Estimates for ideal, clean interfaces

{"compound": "film of tetragonal NbRu(110) on cubic PbS(100)", "method": "surrogate r2SCAN+rVV10", "remark": "this method failed a lab check: work of separation", "work of separation [J/m²]": 2.38}
{"compound": "film of tetragonal RuO2(110) on 6H SiC(10-10)", "method": "surrogate r2SCAN+rVV10", "remark": "this method failed a lab check: work of separation", "work of separation [J/m²]": 3.05}
{"compound": "film of cubic Rh2P(100) on orthorhombic NiSi(001)", "method": "surrogate r2SCAN+rVV10", "work of separation [J/m²]": 4.76}
{"compound": "Aem2 Ta3S2(010) on P-43m Cu3TaS4(110)", "method": "surrogate r2SCAN+rVV10", "remark": "this method failed a lab check: work of separation", "work of separation [J/m²]": 0.7}
{"compound": "film of hexagonal SrPd5(11-21) on orthorhombic Ti3B4(001)", "method": "surrogate r2SCAN+rVV10", "work of separation [J/m²]": 3.95}
{"compound": "film of cubic TmAu(100) on orthorhombic SrNbO3(010)", "method": "surrogate r2SCAN+rVV10", "work of separation [J/m²]": 2.34}
{"compound": "film of orthorhombic NiGe(101) on cubic FeRh(110)", "method": "surrogate r2SCAN+rVV10", "work of separation [J/m²]": 3.27}
{"compound": "Fm-3m KI(100) on R-3c IrF3(10-14)", "method": "surrogate r2SCAN+rVV10", "work of separation [J/m²]": 1.21}
{"compound": "film of TaN(10-11) [P-6m2] on rhombohedral CaSnO3(01-12)", "method": "surrogate r2SCAN+rVV10", "remark": "this method failed a lab check: work of separation", "work of separation [J/m²]": 3.22}
{"compound": "film of monoclinic MoTe2(001) on tetragonal TbPO4(100)", "method": "surrogate r2SCAN+rVV10", "remark": "this method failed a lab check: work of separation", "work of separation [J/m²]": 0.32}
{"compound": "film of rhombohedral B6P(10-11) on rhombohedral Bi2Se3(0001)", "method": "surrogate r2SCAN+rVV10", "work of separation [J/m²]": 1.04}
{"compound": "film of tetragonal NbAs(101) on orthorhombic Nb5B6(010)", "method": "surrogate r2SCAN+rVV10", "work of separation [J/m²]": 3.73}